# Surrogate-model predictions for materials that may not exist (not first-principles results)

With ML-r²SCAN+rVV10, we obtain for 1L-HfSe2 contacted by Ni (111) a work of separation without relaxation of 1.13 J/m^2.
With ML-r²SCAN+rVV10, we obtain for 1L-MoSSe (S side down) contacted by TaC (100) a work of separation without relaxation of 0.82 J/m^2.
Calculations on monolayer SnS2 on Mg(0001) with ML-r²SCAN+rVV10 yield a work of separation without relaxation of 7.94 J/m^2.
Calculations on 1L-ZrNCl contacted by VSe2 with ML-r²SCAN+rVV10 yield a work of separation without relaxation of 0.24 J/m^2.
Calculations on monolayer GaS on WSi2(110) with ML-r²SCAN+rVV10 yield a work of separation without relaxation of 0.63 J/m^2.
Calculations on monolayer Sb2Te3 on Sc(10-10) with ML-r²SCAN+rVV10 yield a work of separation without relaxation of 5.07 J/m^2.
With ML-r²SCAN+rVV10, we obtain for 1L-GaSe contacted by V (110) a work of separation without relaxation of 3.68 J/m^2.
With ML-r²SCAN+rVV10, we obtain for 1L-TiS3 contacted by Re (0001) a work of separation without relaxation of 3.77 J/m^2.
With ML-r²SCAN+rVV10, we obtain for 1L-ZrNCl contacted by Ir (111) a work of separation without relaxation of 0.38 J/m^2.
Calculations on 1L-Bi2Te3 contacted by Pd (111) with ML-r²SCAN+rVV10 yield a work of separation without relaxation of 1.86 J/m^2.
With ML-r²SCAN+rVV10, we obtain for 1L-phosphorene contacted by Al (110) a work of separation without relaxation of 0.93 J/m^2.
Calculations on monolayer α-In2Se3 (octahedral In down) on IrTe2 with ML-r²SCAN+rVV10 yield a work of separation without relaxation of 0.33 J/m^2.
Calculations on 1L-HfSe2 contacted by Al (111) with ML-r²SCAN+rVV10 yield a work of separation without relaxation of 0.49 J/m^2.
With ML-r²SCAN+rVV10, we obtain for monolayer ZrSe2 on Ga(010) a work of separation without relaxation of 0.77 J/m^2.
With ML-r²SCAN+rVV10, we obtain for 1L-MoSSe (Se side down) contacted by Tl (0001) a work of separation without relaxation of 0.46 J/m^2.
Calculations on 1L-SnO contacted by graphite with ML-r²SCAN+rVV10 yield a work of separation without relaxation of 0.22 J/m^2.
With ML-r²SCAN+rVV10, we obtain for 1L-SnO contacted by Hf (10-10) a work of separation without relaxation of 2.34 J/m^2.
With ML-r²SCAN+rVV10, we obtain for 1L-SnS2 contacted by ZrC (100) a work of separation without relaxation of 0.92 J/m^2.
Calculations on monolayer HfS2 on Ag(111) with ML-r²SCAN+rVV10 yield a work of separation without relaxation of 0.74 J/m^2.
Calculations on 1L-h-BN contacted by 1T-TaS2 with ML-r²SCAN+rVV10 yield a work of separation without relaxation of 0.28 J/m^2.
Calculations on 1L-MoS2 contacted by TiSe2 with ML-r²SCAN+rVV10 yield a work of separation without relaxation of 0.28 J/m^2.
With ML-r²SCAN+rVV10, we obtain for 1L-α-In2Se3 (octahedral In down) contacted by In (101) a work of separation without relaxation of 0.54 J/m^2.
Calculations on 1L-ZrS3 contacted by Pb (110) with ML-r²SCAN+rVV10 yield a work of separation without relaxation of 0.41 J/m^2.
Calculations on 1L-PtSe2 contacted by AuAl2 (111) with ML-r²SCAN+rVV10 yield a work of separation without relaxation of 0.91 J/m^2.